Task: estimate the ML-DFT-HSE06 result for the (201) face of Hf₂O₂(O₂) (space group C2/m) (from the bulk band edges).
Answer: ionisation energy 8.23 eV